Estimates, from a fitted model

For each compound: ML-estimated stiffness coefficient C44 [gigapascals]; ML-estimated highest phonon frequency [cm⁻¹]; ML-estimated formation enthalpy [eV/atom]; ML-estimated room-temperature thermal conductivity [W/(m K)]
hexagonal cesium nitride Cs$_3$N (P6$_3$/mcm): 1.36, 290, -0.09, 0.75
K8Pd3Br20: 7.8, 260, -1.20, 0.67
cubic BaTl$_3$ intermetallic (Pm$\bar{3}$m): 20.2, 100, -0.36, 14.2
CdBa3O4: 34.7, 360, -2.48, 1.33
CaV$_2$ClF$_{11}$: 12.2, 820, -2.88, 1.25
Fe$_{0.61}$CrGa$_{2.39}$ intermetallic: 72, 300, -0.16, 3.02
DyNi2S2C: 52, 790, -0.84, 8.1
MnNbTi intermetallic: 53, 330, -0.13, 17.4